Within ML-r²SCAN+rVV10, NaMgAs (101) (P4/nmm) on top of MoTe₂ (0001) (P6₃/mmc) (remark: this method failed a lab check) is found to have a work of separation W_sep of 0.34 J m-2. Within ML-r²SCAN+rVV10, SrPb2SICl3 (space group Cm) is found to have a formation enthalpy of -1.61 eV atom⁻¹. Within ML-HSE06 hybrid DFT, MnGa₂As₃Pd₆ (space group Pmn2₁) is found to have a predicted E_gap of 0.00 eV. CaPdGe2 (space group Immm) was studied in ML-r2SCAN meta-GGA, where its incompressibility equals 84 GPa.